Estimated by a model fitted to DFT

estimated r²SCAN+rVV10 gives R-3m Pt2Te3(0001) on P2/c YTaO4(010) (remark: this method failed a lab check: work of separation) an ideal work of separation (W_sep) of 0.38 J/m2.

estimated r²SCAN+rVV10 gives the P-3m1 PtTe2(0001)/I4/mmm Gd2BiO2(101) interface an ideal work of separation (W_sep) of 0.7 J/m2.

estimated r²SCAN+rVV10 gives the fluorite-type CoSi2(110)–W(110) interface (remark: this method has passed no lab check, and failed one on pairs that react) a separation work of 4.63 J/m2.

estimated r²SCAN+rVV10 gives P-31m Li2ZrF6(10-11) on P63/mmc InGaO3(10-10) an ideal work of separation (W_sep) of 0.55 J/m2.